Values estimated by a neural network for materials that may not exist (not first-principles results):

| Formula | Method | Remark | Result |
|---|---|---|---|
| glassy Ga–Ge–S (27 at.% Ga, 56 at.% Ge and 17 at.% S) | ML-HSE06 | a learned potential made the glass | predicted gap without tail states 1.81 eV |
| glassy SiAlSrTiOx (Si:Al:Sr:Ti = 40:31:19:10) | ML-r²SCAN | a learned potential made the glass | predicted gap with tail states 3.50 eV |
| glassy Si-Al-Sc-O-N (cation ratio Si:Al:Sc = 59:38:3, N/(N+O) = 0.27) | ML-r²SCAN | a learned potential made the glass | predicted gap with tail states 3.38 eV |
| glassy Ge–As–Se (23 at.% Ge, 15 at.% As and 62 at.% Se) | ML-r2SCAN+D3 | a learned potential made the glass | predicted gap without tail states 1.71 eV |
| amorphous Se38Ga18Ge9Te24Si11 | ML-HSE06 | a learned potential made the glass | predicted gap without tail states 1.94 eV |
| amorphous Si45Sc45Ta10 oxynitride with 22% N | ML-HSE06 | a learned potential made the glass | predicted gap with tail states 4.22 eV |
| glassy LaAlSiOx (La:Al:Si = 40:35:25) | ML-r²SCAN | a learned potential made the glass | predicted gap with tail states 4.34 eV |
| amorphous Si85Au15 oxide | ML-r²SCAN | a learned potential made the glass | predicted gap with tail states 3.76 eV |
| glassy As–Te–Se (22 at.% As, 42 at.% Te and 36 at.% Se) | ML-HSE06 | a learned potential made the glass | predicted gap without tail states 1.53 eV |
| glassy Si-La-O-N (cation ratio Si:La = 94:6, N/(N+O) = 0.12) | ML-HSE06 | a learned potential made the glass | predicted gap with tail states 4.91 eV |
| amorphous La72Mg17Sb11 oxide | ML-HSE06 | a learned potential made the glass | predicted gap with tail states 4.54 eV |
| glassy SiSrLaOx (Si:Sr:La = 51:29:20) | ML-r²SCAN | a learned potential made the glass | predicted gap with tail states 4.42 eV |
| glassy Ga–Ge–S (41 at.% Ga, 38 at.% Ge and 21 at.% S) | ML-HSE06 | a learned potential made the glass | predicted gap without tail states 1.87 eV |
| glassy YTaSiTiOx (Y:Ta:Si:Ti = 44:34:16:6) | ML-r²SCAN | a learned potential made the glass | predicted gap with tail states 3.73 eV |
| amorphous Ge28As25Se47 | ML-HSE06 | a learned potential made the glass | predicted gap without tail states 1.92 eV |
| amorphous Si52Al48 oxynitride with 8% N | ML-HSE06 | a learned potential made the glass | predicted gap with tail states 4.94 eV |
| glassy Al-Si-Sr-O-N (cation ratio Al:Si:Sr = 49:39:12, N/(N+O) = 0.1) | ML-HSE06 | a learned potential made the glass | predicted gap with tail states 4.66 eV |
| amorphous Si72Ti15Y7Ga6 oxide | ML-r²SCAN | a learned potential made the glass | predicted gap with tail states 3.46 eV |
| glassy Si–As–Te–Se (14 at.% Si, 28 at.% As, 49 at.% Te and 9 at.% Se) | ML-r2SCAN+D3 | a learned potential made the glass | predicted gap without tail states 1.22 eV |
| glassy Si-Mg-Y-O-N (cation ratio Si:Mg:Y = 67:25:8, N/(N+O) = 0.11) | ML-HSE06 | a learned potential made the glass | predicted gap with tail states 4.87 eV |
| glassy Si–Sb (37 at.% Si and 63 at.% Sb) | ML-r2SCAN+D3 | a learned potential made the glass | predicted gap without tail states 1.16 eV |
| amorphous Y64Si36 oxynitride with 12% N | ML-HSE06 | a learned potential made the glass | predicted gap with tail states 4.63 eV |
| amorphous Si71Ti15Al14 oxide | ML-r²SCAN | a learned potential made the glass | predicted gap with tail states 3.30 eV |
| amorphous Sb90Ti10 oxynitride with 39% N | ML-HSE06 | a learned potential made the glass | predicted gap with tail states 2.47 eV |